Estimates from a network trained on simulations for real and hypothetical materials.

When TlLuTeO₆ (P2₁2₁2₁, No. 19) is calculated with ML-DFT (r2SCAN), the predicted band gap is 1.65 eV.